Estimated by a model fitted to DFT

Crystal & Theory & Remark & W_sep [J/m2] \\
\hline
P4/mmm MnPt(001) on C2/m TiO(20-1) & ML-estimated r2SCAN+rVV10 & - & 2.88 \\
Cmc21 Mg2PN3(100) on R-3m Ba3P2O8(0001) & ML-estimated r2SCAN+rVV10 & - & 0.75 \\
Im-3m Cs(100) on I-42d CdGeAs2(101) & ML-estimated r2SCAN+rVV10 & this method failed a lab check: work of separation & 0.95 \\
CoPt(001) (P4/mmm) on a Sr3Ti2O7(001) (I4/mmm) substrate & ML-estimated r2SCAN+rVV10 & this method failed a lab check: work of separation & 0.73 \\
CuAlTe2(110) (I-42d) on a CdSnAs2(110) (I-42d) substrate & ML-estimated r2SCAN+rVV10 & - & 1.18 \\
ScGe(001) (Cmcm) on a Pt2Ge3(100) (Pnma) substrate & ML-estimated r2SCAN+rVV10 & - & 2.49 \\
Tc(0001) (P6_3/mmc) on a ScGe(001) (Cmcm) substrate & ML-estimated r2SCAN+rVV10 & - & 3.24 \\
Cmce Ga(111) on P-3m1 SrMg2As2(0001) & ML-estimated r2SCAN+rVV10 & this method failed a lab check: work of separation & 1.04 \\